monoclinic Cu$_{2}$CdSnS$_{3}$Se in Cm, at 300 K by ML-r²SCAN+rVV10 -> lattice contribution to thermal conductivity in the isotopically pure limit 5.2 W/(m K)
orthorhombic Rb$_{2}$CuScF$_{7}$ in Pnma, at 300 K by ML-r²SCAN -> lattice contribution to thermal conductivity in the isotopically pure limit 1.08 W/(m K)
monoclinic MgAl$_{2}$Ga$_{2}$Sb$_{4}$Se in C2, temperature: 300 by ML-r²SCAN -> isotope-pure κ$_{ph}$ at T = 300 K, averaged over directions (BTE, r2SCAN) 13.9 W/(m K)
monoclinic RbNaZnS$_{2}$ in C2/c, at 300 K by ML-r²SCAN+rVV10 -> lattice contribution to thermal conductivity in the isotopically pure limit 1.20 W/(m K)
rhombohedral Cs$_{2}$BaBe$_{2}$F$_{8}$ in R$\bar{3}$m, at 300 K by ML-r²SCAN -> lattice contribution to thermal conductivity in the isotopically pure limit 0.87 W/(m K)
monoclinic Ti$_{3}$ZrO$_{8}$ in P2/m, temperature: 300 by ML-r²SCAN -> isotope-pure κ$_{ph}$ at T = 300 K, averaged over directions (BTE, r2SCAN) 4.1 W/(m K)
tetragonal CaHf$_{3}$Mg$_{2}$F$_{18}$ in P4$_{2}$/mnm, temperature: 300 by ML-r²SCAN -> isotope-pure κ$_{ph}$ at T = 300 K, averaged over directions (BTE, r2SCAN) 1.91 W/(m K)
monoclinic SrLaAuS$_{3}$ in P2$_{1}$/m by ML-r²SCAN+rVV10 -> isotope-pure κ$_{ph}$ at T = 300 K, averaged over directions (BTE, r2SCAN) 1.58 W/(m K)
tetragonal SrTi$_{2}$Se$_{3}$O$_{11}$ in P$\bar{4}$m2, at 300 K by ML-r²SCAN -> lattice contribution to thermal conductivity in the isotopically pure limit 1.59 W/(m K)
tetragonal Zn$_{3}$CdPd$_{2}$O$_{6}$ in P4$_{2}$/mmc, temperature: 300 by ML-r²SCAN -> isotope-pure κ$_{ph}$ at T = 300 K, averaged over directions (BTE, r2SCAN) 17.8 W/(m K)
triclinic Hf$_{3}$Zr$_{3}$B$_{2}$N$_{10}$ in P$\bar{1}$ by ML-r²SCAN -> isotope-pure κ$_{ph}$ at T = 300 K, averaged over directions (BTE, r2SCAN) 6.2 W/(m K)
orthorhombic NaHgAsO$_{4}$ in Cmcm by ML-r²SCAN -> isotope-pure κ$_{ph}$ at T = 300 K, averaged over directions (BTE, r2SCAN) 2.33 W/(m K)
orthorhombic Ba$_{2}$InAlTe$_{5}$ in Cmc2$_{1}$, at 300 K by ML-r²SCAN+rVV10 -> lattice contribution to thermal conductivity in the isotopically pure limit 0.75 W/(m K)
trigonal Ge$_{3}$SSe$_{2}$ in P3m1, at 300 K by ML-r²SCAN+rVV10 -> lattice contribution to thermal conductivity in the isotopically pure limit 3.07 W/(m K)
CaScIO₆ in P3̄1c, trigonal by ML-r²SCAN -> isotope-pure κ$_{ph}$ at T = 300 K, averaged over directions (BTE, r2SCAN) 7.0 W/(m K)
K4MgBi2 in R-3m, at 300 K by ML-r²SCAN -> lattice contribution to thermal conductivity in the isotopically pure limit 0.77 W/(m K)